ML-r2SCAN gives Mg6SnO8 in Fm-3m an ω_max of 682 cm^-1. ML-r2SCAN gives Pr2(HPO3)3·H2O in P21/c an ω_max of 2871 cm^-1. ML-r2SCAN gives YCeGe in I4/mmm an ω_max of 188 cm^-1. ML-r²SCAN+U gives FeSr3PO7 in I4mm an ω_max of 1053 cm^-1.